A fitted model's guesses for possibly hypothetical materials (not simulated directly):

When Ba4Mg2Ni4Ge3As3Ir4 [Imm2] is calculated with ML-DFT-r2SCAN, the plasma frequency is 2.80 eV.
We ran ML-DFT-r2SCAN on CHfInTa [P-6m2] and found that its plasma frequency is 3.60 eV.
When Ca2In5Zn3 [Ibam] is calculated with ML-DFT-r2SCAN, the plasma frequency is 4.81 eV.
When Y3Mg [P63/mmc] is calculated with ML-DFT-r2SCAN, the plasma frequency is 2.16 eV.
We ran ML-DFT-r2SCAN on Ag6GaMgSr2 [C2/m] and found that its plasma frequency is 3.90 eV.
When Hf6N7Ta6Zr3 [P4/mmm] is calculated with ML-r2SCAN+rVV10, the plasma frequency is 4.23 eV.
We ran ML-DFT-r2SCAN on Co2NiZn3Zr6 [R-3m] and found that its plasma frequency is 2.23 eV.
When Sr3Zr2N2 [P21/m] is calculated with ML-DFT-r2SCAN, the plasma frequency is 2.20 eV.
We ran ML-DFT-r2SCAN on Sr2CaAl9In7Sn3 [R3m] and found that its plasma frequency is 3.73 eV.
When Ni3TiZn2 [P-3m1] is calculated with ML-DFT-r2SCAN, the plasma frequency is 3.59 eV.
We ran ML-DFT-r2SCAN on Si20Zr19 [P-1] and found that its plasma frequency is 2.24 eV.
When Cu2InZn [I-4m2] is calculated with ML-DFT-r2SCAN, the plasma frequency is 8.38 eV.
We ran ML-r2SCAN+rVV10 on As28In33S7 [R3] and found that its plasma frequency is 1.40 eV.
We ran an ML model of the bands' velocities (r2SCAN, with PBEsol's spin-orbit correction) on A15 Nb3Te and found that its plasma energy in r2SCAN is 4.41 eV.
We ran ML-DFT-r2SCAN on NbFe4CoRu3Rh [C2/m] and found that its plasma frequency is 3.27 eV.
When Au2PtZn3 [C2/c] is calculated with ML-DFT-r2SCAN, the plasma frequency is 6.63 eV.
When Y10CoZn3 [P1] is calculated with ML-DFT-r2SCAN, the plasma frequency is 1.19 eV.
When CaMg3Sn2 [C2/m] is calculated with ML-DFT-r2SCAN, the plasma frequency is 2.61 eV.
We ran ML-DFT-r2SCAN on GeHf4Mg8Pt6 [P2/m] and found that its plasma frequency is 3.23 eV.
We ran ML-DFT-r2SCAN on CrFe4IrRh5 [P3m1] and found that its plasma frequency is 3.61 eV.
When IrNiPtRh [Pmmm] is calculated with ML-DFT-r2SCAN, the plasma frequency is 5.99 eV.
We ran ML-DFT-r2SCAN on InAgPd5O10 [C2/m] and found that its plasma frequency is 1.18 eV.
We ran ML-DFT-r2SCAN on Al2Ni6Zr3 [Im-3m] and found that its plasma frequency is 2.24 eV.
When Ag2Cl6Cu [P21/c] is calculated with ML-r2SCAN+U+rVV10, the plasma frequency is 1.13 eV.
We ran ML-r2SCAN+rVV10 on Ba2In2Sb3 [C2/m] and found that its plasma frequency is 1.36 eV.
We ran ML-DFT-r2SCAN on Al4Au5 [I4/mmm] and found that its plasma frequency is 6.00 eV.
We ran ML-DFT-r2SCAN on Co5Pd6S [I-4] and found that its plasma frequency is 3.01 eV.
We ran ML-DFT-r2SCAN on MgPd [I4/mmm] and found that its plasma frequency is 7.44 eV.
We ran ML-r2SCAN+rVV10 on NiPtS4 [C2/m] and found that its plasma frequency is 1.72 eV.
When InLuTeTi [P-6m2] is calculated with ML-DFT-r2SCAN, the plasma frequency is 2.11 eV.
When Sn13Y2 [P31m] is calculated with ML-DFT-r2SCAN, the plasma frequency is 3.30 eV.
When AuMo2Si [P21/c] is calculated with ML-r2SCAN, from the Fermi surface, the mean plasma frequency is 2.88 eV.